Estimated by a model fitted to DFT

Formula, Space group, System, Functional, Result
monoclinic HfO2, -, Ta substituting for Hf next to a Li atom at an interstitial site, estimated HSE06, "complex binding energy, Ta_Hf(-1) + Li_i(0) → Ta_Hf–Li_i(-1) 0.42 eV"
2H-MoS2, P63/mmc, N_S substitutional defect and Si on the Mo sublattice on neighbouring sites, ML-estimated HSE06, reaction energy gain for N_S(-1) + Si_Mo(-2) → N_S–Si_Mo(-3) -0.83 eV